Properties predicted by machine learning for possibly hypothetical materials (not first-principles results)

At the ML-r2SCAN+rVV10 level, Cs3TaZnIn2S8 (I-43m) shows a hole effective mass of 2.61 mₑ.
At the ML-r2SCAN+rVV10, averaged at 300 K level, La3TmTe6 (Pnnm) shows a ⟨mh*⟩ of 0.48 mₑ.
At the ML-r2SCAN+rVV10 level, CaAgPoF (P4/nmm) shows a hole effective mass of 0.50 mₑ.
At the ML-r2SCAN+rVV10 level, NbHTeS (R3m) shows a hole effective mass of 0.81 mₑ.
At the ML-r2SCAN+rVV10 level, K3LiHfPbCl14 (Cc) shows a hole effective mass of 9.7 mₑ.
At the ML-DFT-r2SCAN level, SmPO4 (samarium phosphate) (I41/amd) shows a hole effective mass of 2.97 mₑ.
According to ML-r2SCAN+rVV10, averaged at 300 K, HgMgInOF5 (Pna21) has a ⟨mh*⟩ of 8.1 mₑ.
According to ML-r2SCAN+rVV10, C16H18As2O3 (P21) has a hole effective mass of 8.9 mₑ.
At the ML-r2SCAN+rVV10 level, Ba3SnCl8 (P42/n) shows a hole effective mass of 4.5 mₑ.
At the ML-DFT-r2SCAN level, Sr3In2O6 (R-3c) shows a hole effective mass of 2.46 mₑ.
According to ML-DFT-r2SCAN, K2NiF6 (potassium hexafluoronickelate(IV)) (P-3m1) has a hole effective mass of 7.0 mₑ.
According to ML-r2SCAN+U, averaged at 300 K, Ta2O4(CO3) (P21/c) has a ⟨mh*⟩ of 5.2 mₑ.
According to ML-DFT-r2SCAN, RbAg2PTeS3 (P4/n) has a hole effective mass of 0.72 mₑ.
At the ML-DFT-r2SCAN level, Bi2TeO6 (P21/c) shows a hole effective mass of 5.4 mₑ.
According to ML-DFT-r2SCAN, CdZnPF (C2/m) has a hole effective mass of 0.51 mₑ.
According to ML-DFT-r2SCAN, CsK2V3W3O18 (P63) has a hole effective mass of 9.5 mₑ.
At the ML-DFT-r2SCAN level, Tl2CaO4 (Pnma) shows a hole effective mass of 2.25 mₑ.
At the ML-r2SCAN+rVV10 level, Y3BiSb3AsS12 (P1) shows a hole effective mass of 1.85 mₑ.
At the ML-r2SCAN+rVV10 level, Rb4MgCd3Cl12 (Im-3m) shows a hole effective mass of 1.19 mₑ.
According to ML-DFT-r2SCAN, TlCaO2 (Cmmm) has a hole effective mass of 1.00 mₑ.
According to ML-DFT-r2SCAN, LaNb2ZnBi3O12 (P63) has a hole effective mass of 4.8 mₑ.
According to ML-r2SCAN+U, MoSbO4 (I41md) has a hole effective mass of 2.77 mₑ.
According to ML-r2SCAN+rVV10, NaAgPdBr4 (P63) has a hole effective mass of 3.05 mₑ.
At the ML-DFT-r2SCAN level, Na8Sc5As3S16 (Pnma) shows a hole effective mass of 1.93 mₑ.